# Neural-network predictions for materials that may not exist (not first-principles results)

We ran ML-HSE06 on triclinic P4RuSi4 in P1, triclinic and found that its electronic dipole polarizability is 28 Å³ per formula unit.

When trigonal Li3P2Y in P-3m1, trigonal is calculated with ML-HSE06, the electronic dipole polarizability is 18 Å³ per formula unit.